Ca2CdZnSe4 (space group I-42m), neutral Se vacancy, Se-rich by ML-r²SCAN -> formation enthalpy 3.3 eV
Cr4Ti5SiO18 (space group P-1), neutral O vacancy, O-rich by ML-r2SCAN+U -> formation enthalpy 5.0 eV
AlPt2 (space group P6/mmm, no. 191), neutral Al monovacancy (VAl), in the aluminum-rich limit by ML-r²SCAN -> formation enthalpy 2.6 eV
pyrochlore neodymium zirconate, neutral O monovacancy (VO), in the oxygen-rich limit by ML-r²SCAN -> formation enthalpy 6.3 eV
Ag5Au3Si2 (space group Imma, no. 74), neutral Si monovacancy (VSi), in the silicon-rich limit by ML-r²SCAN -> formation enthalpy 0.4 eV
Ta3V2Ru (space group P4/mmm, no. 123), neutral Ta monovacancy (v_Ta), in the tantalum-rich limit by ML-r²SCAN -> formation enthalpy 3.3 eV
IrGa2P2 (space group P21/c, no. 14), neutral P monovacancy (VP), in the phosphorus-rich limit by ML-r2SCAN+rVV10 -> formation enthalpy 2.4 eV
YGaO3 (space group Pnma, no. 62), neutral Y monovacancy (VY), in the yttrium-rich limit by ML-r²SCAN -> formation enthalpy 14.1 eV
GeSb2Se4 (space group C2/c, no. 15), neutral Se monovacancy (VSe), in the selenium-rich limit by ML-r2SCAN+rVV10 -> formation enthalpy 1.5 eV
Bi5CuS8 (space group C2, no. 5), neutral S monovacancy (VS), in the sulfur-rich limit by ML-r2SCAN+rVV10 -> formation enthalpy 1.6 eV
K2Cu(NO3)4 (space group P-1, no. 2), neutral K monovacancy (VK), in the potassium-rich limit by ML-r²SCAN -> formation enthalpy 5.3 eV
MnCo2Ga8 (space group Cmmm, no. 65), neutral Ga monovacancy (VGa), in the gallium-rich limit by ML-r²SCAN -> formation enthalpy 1.0 eV
RbLaTeSe (space group R3m, no. 160), neutral Se monovacancy (VSe), in the selenium-rich limit by ML-r2SCAN+rVV10 -> formation enthalpy 5.1 eV
InAlF4 (space group Cmcm, no. 63), neutral Al monovacancy (VAl), in the aluminum-rich limit by ML-r²SCAN -> formation enthalpy 9.4 eV
Ba5CrN5 (space group C2/m), neutral Cr vacancy, Cr-rich by ML-r2SCAN+rVV10 -> formation enthalpy 6.1 eV
Mn3V2Co3As2O16 (space group P-3m1, no. 164), neutral O monovacancy (v_O), in the oxygen-rich limit by ML-r2SCAN+U -> formation enthalpy 2.8 eV